Surrogate-model predictions

estimated r2SCAN+rVV10 run on K2PtCl4(001)/Ca3SnO(100) stack finished: ideal work of separation = 1.18 J/m²
estimated r2SCAN+rVV10 run on Ni3B(010)/Ti2GaN(0001) stack finished: ideal work of separation = 5.65 J/m²
estimated r2SCAN+rVV10 run on Ce(111) on top of MoB2(01−12) (remark: this method has passed no lab check, and failed one on pairs that react) finished: ideal work of separation = 3.66 J/m²
estimated r2SCAN+rVV10 run on Y3Ge5(001)/PtGe2(110) stack finished: ideal work of separation = 1.72 J/m²
estimated r2SCAN+rVV10 run on P42/mnm CoGa3(100) on Pm-3m MgPd(100) finished: ideal work of separation = 3.41 J/m²
estimated r2SCAN+rVV10 run on P63/mcm Zr5Si3(10-10) on Pm-3m Sc3InN(110) finished: ideal work of separation = 2.71 J/m²
estimated r2SCAN+rVV10 run on DyH2(110)/TaN(10-11) [P-62m] stack finished: ideal work of separation = 2.16 J/m²
estimated r2SCAN+rVV10 run on Fe(110) on top of Sr-terminated SrHfO3(101) (remark: this method failed a lab check: a work of adhesion's change between two substrates) finished: ideal work of separation = 1.19 J/m²
estimated r2SCAN+rVV10 run on Pt2Si(101)/GaS(0001) stack (remark: this method failed a lab check: work of separation) finished: ideal work of separation = 0.52 J/m²
estimated r2SCAN+rVV10 run on Pm-3m ScPd3(100) on P63/mmc Mg(0001) finished: ideal work of separation = 3.18 J/m²
estimated r2SCAN+rVV10 run on P63/mmc AuSn(10-10) on P4/mmm NbIr(110) finished: ideal work of separation = 3.05 J/m²
estimated r2SCAN+rVV10 run on Ir2Si(010)/Ag(111) stack finished: ideal work of separation = 2.82 J/m²
estimated r2SCAN+rVV10 run on LaInO3(100)/MgAl2O4(110) stack finished: ideal work of separation = 2.78 J/m²
estimated r2SCAN+rVV10 run on I4/mmm TiGa3(112) on I41/amd Mo2N(100) finished: ideal work of separation = 2.95 J/m²
estimated r2SCAN+rVV10 run on Sn(100) on CaMoO4(001) (scheelite structure) (remark: this method failed a lab check: a work of adhesion's change between two substrates) finished: ideal work of separation = 0.33 J/m²
estimated r2SCAN+rVV10 run on K2PtS2(001)/NaCl(100) stack finished: ideal work of separation = 0.26 J/m²
estimated r2SCAN+rVV10 run on Yb(111)/ScNi2(100) stack finished: ideal work of separation = 2.54 J/m²
estimated r2SCAN+rVV10 run on Ta5Ge3(101)/Ba3As2O8(0001) stack (remark: this method failed a lab check: work of separation) finished: ideal work of separation = 1.02 J/m²
estimated r2SCAN+rVV10 run on Ba2ZrO4(001)/PbTe(100) stack finished: ideal work of separation = 0.45 J/m²
estimated r2SCAN+rVV10 run on P63/mmc CaIn2P2(0001) on P-3m1 La2O3(01-11) finished: ideal work of separation = 1.33 J/m²
estimated r2SCAN+rVV10 run on Fd-3m LaNi2(111) on Pm-3m YB6(111) finished: ideal work of separation = 2.13 J/m²
estimated r2SCAN+rVV10 run on Fm-3m VN(100) on P42/ncm AuI(001) (remark: this method failed a lab check: work of separation) finished: ideal work of separation = 0.46 J/m²
estimated r2SCAN+rVV10 run on Ta(110)/Pt2Ge(10-11) stack finished: ideal work of separation = 4.74 J/m²
estimated r2SCAN+rVV10 run on CuZn(110) on top of BaF2(111) (remark: this method failed a lab check: a work of adhesion's change between two substrates) finished: ideal work of separation = 0.43 J/m²
estimated r2SCAN+rVV10 run on Nd2O3(0001)/MgBe2N2(0001) stack finished: ideal work of separation = 0.89 J/m²
estimated r2SCAN+rVV10 run on Sb2Se3(101)/cubic ZnS(110) stack finished: ideal work of separation = 0.28 J/m²
estimated r2SCAN+rVV10 run on Fd-3m HfMo2(110) on P63/mmc Mg(10-10) finished: ideal work of separation = 2.73 J/m²
estimated r2SCAN+rVV10 run on Ni(110)/Ag2BaSnS4(001) stack (remark: this method failed a lab check: work of separation) finished: ideal work of separation = 2.42 J/m²
estimated r2SCAN+rVV10 run on Fm-3m ScSb(100) on I41md NbP(001) finished: ideal work of separation = 2.56 J/m²
estimated r2SCAN+rVV10 run on TiC(100)/Ga2Te5(121) stack (remark: this method failed a lab check: work of separation) finished: ideal work of separation = 0.66 J/m²
estimated r2SCAN+rVV10 run on ZnSb2O6(100)/Ca3SnO(110) stack finished: ideal work of separation = 2.34 J/m²
estimated r2SCAN+rVV10 run on ZrRu(110)/HoMg(110) stack finished: ideal work of separation = 3 J/m²